Surrogate-model predictions for real and hypothetical materials.

We ran ML-r²SCAN+rVV10 with HSE06 band edges on tetragonal MnF₂ (100) on a SiO₂ (100) (I4̄2d) substrate and found that its conduction band discontinuity ΔEc (positive if higher in MnF₂) is -0.75 eV.